As2 F8 Ni1 [P2_1/m]
functional: ML-r²SCAN+U+rVV10 and HSE06
birefringence: 0.064